Machine-learning estimates, not calculations

Fm-3m Al(110) on P63/mmc MnAs(10-11) / ML-estimated r²SCAN+rVV10 / work of interfacial separation 1.9 J/m²
Ga(010) on top of CrB-structured TaB(101) / ML-estimated r²SCAN+rVV10 (remark: this method has passed no lab check, and failed one on pairs that react) / work of separation (WoS) 2.9 J/m²
cubic Si(111)/cubic Rb2Se(111) stack / ML-estimated r²SCAN+rVV10 / work of interfacial separation 0.5 J/m²
cubic Cu15Si4(110)/hexagonal NbSi2(10-10) stack / ML-estimated r²SCAN+rVV10 / work of interfacial separation 3.6 J/m²
Pnma HfSi(210) on Pnma MoGe2(101) / ML-estimated r²SCAN+rVV10 / work of interfacial separation 2.8 J/m²
W(100) (Im-3m)/cubic Mg2Si(110) stack / ML-estimated r²SCAN+rVV10 (remark: this method failed a lab check: work of separation) / work of interfacial separation 2.9 J/m²
hexagonal Co(10-11)/orthorhombic YGe(010) stack / ML-estimated r²SCAN+rVV10 / work of interfacial separation 3.1 J/m²
orthorhombic ScGe2(001)/orthorhombic MgGeN2(010) stack / ML-estimated r²SCAN+rVV10 (remark: this method failed a lab check: work of separation) / work of interfacial separation 1.8 J/m²
orthorhombic GaO2H(100)/tetragonal ZrSiO4(110) stack / ML-estimated r²SCAN+rVV10 / work of interfacial separation 1.3 J/m²
P63/mmc K3As(0001) on I41/amd YPO4(110) / ML-estimated r²SCAN+rVV10 / work of interfacial separation 0.7 J/m²
cubic Pd(110)/cubic V3Si(100) stack / ML-estimated r²SCAN+rVV10 / work of interfacial separation 5 J/m²
cubic YbIn(110)/hexagonal Ti5Si3(10-11) stack / ML-estimated r²SCAN+rVV10 / work of interfacial separation 2.4 J/m²
cubic TbHg(100)/orthorhombic MgNb2O6(110) stack / ML-estimated r²SCAN+rVV10 (remark: this method failed a lab check: work of separation) / work of interfacial separation 2.5 J/m²
cubic GaN(110)/cubic PbTe(100) stack / ML-estimated r²SCAN+rVV10 / work of interfacial separation 1.1 J/m²
cubic Cs(110)/tetragonal CuGaS2(110) stack / ML-estimated r²SCAN+rVV10 (remark: this method failed a lab check: work of separation) / work of interfacial separation 0.9 J/m²
orthorhombic FeAl3Si2(001)/cubic Al(110) stack / ML-estimated r²SCAN+rVV10 / work of interfacial separation 2.2 J/m²
Immm V3B4(112) on Im-3m Ta(110) / ML-estimated r²SCAN+rVV10 / work of interfacial separation 5.7 J/m²
Fm-3m NbN(100) on I4/mmm Ca4P2O(001) / ML-estimated r²SCAN+rVV10 (remark: this method failed a lab check: work of separation) / work of interfacial separation 1.1 J/m²
hexagonal Nb3S4(11-20)/cubic LaTe(100) stack / ML-estimated r²SCAN+rVV10 / work of interfacial separation 1.2 J/m²
Pa-3 PdAs2(110) on R-3m RbLuS2(10-14) / ML-estimated r²SCAN+rVV10 (remark: this method failed a lab check: work of separation) / work of interfacial separation 0.6 J/m²
cubic CoSi(110)/tetragonal AgAlSe2(101) stack / ML-estimated r²SCAN+rVV10 (remark: this method failed a lab check: work of separation) / work of interfacial separation 1.2 J/m²
C2/m Hf2Te(100) on P63/mmc Hf3Al3C5(0001) / ML-estimated r²SCAN+rVV10 / work of interfacial separation 2 J/m²
orthorhombic Sb2S3(101)/orthorhombic La3TaO7(001) stack / ML-estimated r²SCAN+rVV10 / work of interfacial separation 0.6 J/m²
cubic ThRh3(100)/cubic InAs(100) stack / ML-estimated r²SCAN+rVV10 (remark: this method failed a lab check: work of separation) / work of interfacial separation 3.9 J/m²